Learned estimates of DFT results for known or invented materials

We ran ML-r²SCAN on melt-quenched amorphous Se-Ag-Si (24 at.% Ag and 8 at.% Si, balance Se) (remark: a learned potential made the glass) and found that its static dielectric constant is 17.6.

When K3Ca2Cr3CdCl18 [P21] is calculated with ML-r2SCAN+U+rVV10, the energy of formation is -1.88 eV per atom.

We ran ML-r²SCAN on the (10-11) surface of La8Te6Pt9Au5 [P6/mmm] and found that its surface energy is 0.83 J/m².

When the Ba6PtAsBi(11-21) surface [P-6] is calculated with ML-r²SCAN, the surface energy is 0.43 J/m².

When Zn (0001)/Mg-terminated MgB2 (0001) is calculated with ML-r2SCAN+rVV10 (remark: this method failed a lab check), the work of separation is 1.74 J/m².

When Tl3Ti7Hf3Sb3 [P-62m] is calculated with ML-r²SCAN, the bulk modulus is 112 GPa.

We ran ML-r2SCAN with HSE06 band edges on As on Sr's site in SrPtAs2O5 [Cmc21] (remark: further charges may be stable) and found that its transition level above valence band (+1/0) is 1.72 eV.

We ran ML-HSE on the MnBa4O6(01-12) surface [R-3c] (from the bulk band edges) and found that its ionization potential is 2.73 eV.

When V2NpClO8 [P-1] is calculated with ML-r²SCAN, the mean electron mass is 8.2 electron masses.

We ran ML-r2SCAN+rVV10 with HSE06 band edges on monolayer MoSSe (Se side down) on Au(110) (remark: this method failed a lab check) and found that its electron barrier is 0.74 eV.

When amorphous Hf50Nb44Fe6 oxide is calculated with ML-r2SCAN+rVV10 (remark: a learned potential made the glass), the density is 6.77 g/cm³.

We ran ML-r²SCAN on AgLaSrS3 [C2/m] and found that its mean electron mass is 0.47 electron masses.

We ran ML-r²SCAN on BiAgO2 [P63/mmc] and found that its hole mass is 1.40 m_e.

When the NaTa0.25Nb0.75O3/Ba0.5Ca0.5Hf0.75Ti0.25O3 heterojunction on Ba0.5Pb0.5TiO3(001) is calculated with an ML model of a dielectric-dependent hybrid+SOC (remark: this method failed a lab check), the hole barrier from the first layer into the second is 0.33 eV.

When melt-quenched amorphous Se-As-Ag (29 at.% As and 17 at.% Ag, balance Se) is calculated with ML-r2SCAN with HSE06's shift (remark: a learned potential made the glass; this method failed a lab check), the predicted Tauc gap is 1.06 eV.

We ran ML-r²SCAN on the amorphous SiO2/crystalline TaTiN2 interface (remark: a learned potential made the glass) and found that its unrelaxed work of separation is 0.42 J/m².

When Fd-3m MgAl2O4(100) on I-4 Cu2ZnGeTe4(001) is calculated with ML-r2SCAN+rVV10 with HSE06 band edges, the valence offset (film less substrate) is -4.00 eV.

When SnAg2BaS4 [I222] is calculated with ML-r²SCAN, the hole mass is 0.46 m_e.

We ran ML-r²SCAN on the (011) surface of K6H3Cl2O3F [P21] (from the bulk band edges) and found that its ionization potential is 4.60 eV.

When the InGaP (50% In)/In0.3125Ga0.6875As0.9375P0.0625 heterojunction on GaAs(001) is calculated with ML-HSE06+SOC (remark: this method failed a lab check), the hole barrier from the first layer into the second is -0.57 eV.

When an Y-on-C antisite defect in YCN2F [Cmcm] is calculated with ML-HSE (remark: further charges may be stable), the transition level above valence band (+1/0) is 1.83 eV.

When melt-quenched amorphous silicon niobium oxide (Nb/(Si+Nb) = 0.33) is calculated with ML-r2SCAN with HSE06's shift (remark: a learned potential made the glass; this method failed a lab check), the predicted Tauc gap is 4.79 eV.

We ran ML-r2SCAN+rVV10 with HSE06 band edges on the OsSi (110) (P213)/MoS2 (0001) (R3m) interface and found that its valence offset (film less substrate) is 0.54 eV.

When Te3P5Rh5Se2 [P213] is calculated with ML-r²SCAN, the static permittivity is 23.8.